Surrogate-model predictions

surrogate r2SCAN+rVV10 gives Fm-3m Li2Te(110)/I4/mmm Ca4Sb2O(001) a work of separation per unit area of 0.39 J m-2.
surrogate r2SCAN+rVV10 gives R-3m PdCoO2(0001)/Pmn21 TaIrTe4(001) a work of separation per unit area of 2.35 J m-2.
surrogate r2SCAN+rVV10 gives P6/mmm YGa2(11-20)/P-3m1 MgO2H2(0001) (remark: this method failed a lab check: work of separation) a work of separation per unit area of 0.59 J m-2.
surrogate r2SCAN+rVV10 gives Im-3m V(100)/Pmmn CuTe(001) a work of separation per unit area of 2.24 J m-2.
surrogate r2SCAN+rVV10 predicts that P4/nmm CuMnAs(100)/Fm-3m Pd(100) has a work of separation per unit area of 3.63 J m-2.
surrogate r2SCAN+rVV10 predicts that Fm-3m ZrB12(110)/Pm-3m YbIn(110) has a work of separation per unit area of 3.05 J m-2.
surrogate r2SCAN+rVV10 gives I-42d AgInS2(101)/Pm-3m BaSnO3(110) a work of separation per unit area of 1.03 J m-2.
surrogate r2SCAN+rVV10 predicts that Fm-3m NiSi2(110)/F-43m GaN(110) (remark: this method failed a lab check: work of separation) has a work of separation per unit area of 2.05 J m-2.